Surrogate-model predictions

Compound & Symmetry & System & Functional & Remark & Result \\
\hline
h-BN & No. 194 & Mg–C defect pair (Mg(B)–Cᵢ) & ML-predicted HSE06 hybrid DFT & - & binding energy (positive if they attract) (Mg_B(-1) + C_i(+1) → Mg_B–C_i(0)) 2.56 eV \\
monoclinic HfO2 & P21/c & As on O's site next to interstitial Na & surrogate HSE06 hybrid DFT & shallow levels aren't counted & transition level below conduction band (0/-2) 0.14 eV \\
zinc blende GaAs & No. 216 & Al–Al defect pair (Al(Ga)–Al(Ga)) & ML-HSE06 hybrid DFT & - & binding energy (positive if they attract) (between neutral defects) -0.04 eV \\
diamond cubic Si & No. 227 & Mo–N defect pair (Mo(Si)–N(Si)) & ML-estimated HSE06 hybrid DFT & shallow levels aren't counted & transition level above valence band (+1/0) 1.03 eV \\
Cu₂O & No. 224 & Na–H defect pair (Na(Cu)–Hᵢ) & ML-predicted HSE06 hybrid DFT & - & binding energy (positive if they attract) (Fermi level at mid-gap) 0.19 eV \\
InGaZnO4 & P2/m & La on Ga's site next to Li on In's site, an ordered alloy & ML-predicted HSE06 hybrid DFT & shallow levels aren't counted & transition level above valence band (-1/-2) 1.35 eV \\
4H-SiC & - & Mg–Te defect pair (Mg(Si)–Te(C)) & ML-predicted HSE06 hybrid DFT & - & binding energy (positive if they attract) (Mg_Si(-2) + Te_C(+2) → Mg_Si–Te_C(0)) 2.63 eV \\
wurtzite ZnO & No. 186 & P–Cr defect pair (P(O)–Crᵢ) & ML-HSE06 hybrid DFT & shallow levels aren't counted & transition level above valence band (+2/+1) 1.19 eV \\
beta-Ga₂O₃ & No. 12 & La–H defect pair (La(Ga)–Hᵢ) & ML-HSE06 hybrid DFT & - & binding energy (positive if they attract) (Fermi level at mid-gap) 0.18 eV \\
baddeleyite (ZrO₂) & - & Cl–Se defect pair (Cl(O)–Se(O)) & ML-HSE06 hybrid DFT & shallow levels aren't counted & transition level above valence band (+5/+3) 0.8 eV \\
wurtzite GaN & P63mc & Mn on Ga's site next to Y on Ga's site & ML-estimated HSE06 hybrid DFT & - & binding energy (positive if they attract) (Mn_Ga(0) + Y_Ga(0) → Mn_Ga–Y_Ga(0)) 0.24 eV \\
rutile TiO₂ & No. 136 & La–vacancy defect pair (La(Ti)–V(Ti)) & ML-HSE06 hybrid DFT & - & binding energy (positive if they attract) (between neutral defects) 0.34 eV \\
hafnon (HfSiO₄) & - & Be–Zn defect pair (Be(Si)–Zn(Hf)) & ML-predicted HSE06 hybrid DFT & - & binding energy (positive if they attract) (Fermi level at the conduction band's bottom) -1.4 eV \\
rhombohedral LaAlO₃ & - & F–Lu defect pair (F(O)–Lu(La)) & surrogate HSE06 hybrid DFT & shallow levels aren't counted & transition level above valence band (+2/+1) 0.02 eV \\
zinc-blende SiGe & F-43m & As on Ge's site next to interstitial F, an ordered alloy & ML-HSE06 hybrid DFT & - & binding energy (positive if they attract) (As_Ge(+1) + F_i(-1) → As_Ge–F_i(0)) 0.47 eV \\
theta-Al₂O₃ & - & Br–Si defect pair (Br(O)–Si(O)) & surrogate HSE06 hybrid DFT & - & binding energy (positive if they attract) (Fermi level at mid-gap) 0.72 eV \\
GeO2 & P42/mnm & Be migration by the interstitial mechanism, rutile, charge +2 & ML-HSE06 hybrid DFT & - & migration barrier 0.71 eV \\
2H-WSe₂ & No. 194 & Mg–Re defect pair (Mg(W)–Re(W)) & ML-predicted HSE06 hybrid DFT & - & binding energy (positive if they attract) (Mg_W(-1) + Re_W(+1) → Mg_W–Re_W(0)) 0.65 eV \\
HfZrO₄ & No. 7 & W–Zn defect pair (W(Hf)–Zn(Hf)), atomically ordered alloy & ML-estimated HSE06 hybrid DFT & shallow levels aren't counted & transition level above valence band (+4/+3) 0.15 eV \\
ceria (CeO₂) & - & Ga–H defect pair (Ga(Ce)–Hᵢ) & surrogate HSE06 hybrid DFT & shallow levels aren't counted & transition level above valence band (0/-2) 3.31 eV \\
2H-MoS2 & P63/mmc & Ga on S's site next to interstitial Na & surrogate HSE06 hybrid DFT & - & binding energy (positive if they attract) (between neutral defects) 1.26 eV \\
β-Si₃N₄ & - & Hf–Sb defect pair (Hf(Si)–Sb(Si)) & ML-estimated HSE06 hybrid DFT & - & binding energy (positive if they attract) (between neutral defects) 0.4 eV \\
SrTiO3 & I4/mcm & F migration by the interstitial mechanism, tetragonal, charge +1 & ML-predicted r2SCAN meta-GGA & - & migration barrier 1.74 eV \\
C & Fd-3m & vacancy of C next to interstitial Cu & ML-predicted HSE06 hybrid DFT & - & binding energy (positive if they attract) (Fermi level at the valence band's top) 3.28 eV \\
wurtzite AlN & No. 186 & Ga–Co defect pair (Ga(Al)–Coᵢ) & ML-predicted HSE06 hybrid DFT & - & binding energy (positive if they attract) (Ga_Al(0) + Co_i(+2) → Ga_Al–Co_i(+2)) 0.02 eV \\
fluorite-type CaF₂ & No. 225 & vacancy-mediated Nb diffusion on the Ca sublattice, q = +1 & surrogate r2SCAN meta-GGA & - & migration barrier 2.9 eV \\
ZnTe & F-43m & C on Te's site next to interstitial Cl & surrogate HSE06 hybrid DFT & shallow levels aren't counted & transition level above valence band (-1/-3) 1.41 eV \\
bcc Nb & No. 229 & vacancy-mediated Ga diffusion on the Nb sublattice & surrogate r2SCAN meta-GGA & - & migration barrier 0.98 eV \\
AlAs & F-43m & W migration by the interstitial mechanism, zinc-blende, charge +2 & surrogate r2SCAN meta-GGA & - & migration barrier 1.41 eV \\
rhombohedral YOF & No. 166 & Ru diffusing interstitially, q = +1 & surrogate HSE06 hybrid DFT & - & migration barrier 2.14 eV \\
zinc blende InP & No. 216 & N diffusing interstitially, q = +2 & ML-estimated r2SCAN meta-GGA & - & migration barrier 1.51 eV \\
zinc blende GaSb & No. 216 & Ni diffusing interstitially, q = +2 & surrogate HSE06 hybrid DFT & - & migration barrier 0.77 eV \\